ML-r2SCAN+rVV10 gives bilayer FeNi2 (remark: this method failed a lab check) an energy per unit area required to separate the layers of 0.410 J/m².
ML-r2SCAN+rVV10 gives a bilayer of Mn(OH)2 (remark: this method failed a lab check) an energy per unit area required to separate the layers of 0.568 J/m².
ML-r2SCAN+rVV10 gives bilayer Hg3AsSe4I (remark: this method failed a lab check) an energy per unit area required to separate the layers of 0.314 J/m².
ML-r2SCAN+rVV10 gives bilayer HfS2 (remark: this method failed a lab check) an energy per unit area required to separate the layers of 0.273 J/m².
ML-r2SCAN+rVV10 gives a bilayer of TaMoS4 (remark: this method failed a lab check) an energy per unit area required to separate the layers of 0.376 J/m².
ML-r2SCAN+rVV10 predicts that a bilayer of Nb2ISe6 (remark: this method failed a lab check) has an energy per unit area required to separate the layers of 0.310 J/m².
ML-r2SCAN+rVV10 predicts that a bilayer of CuC6As6H4O2 (remark: this method failed a lab check) has an energy per unit area required to separate the layers of 0.248 J/m².
ML-r2SCAN+rVV10 predicts that a bilayer of PdAsS (remark: this method failed a lab check) has an energy per unit area required to separate the layers of 0.458 J/m².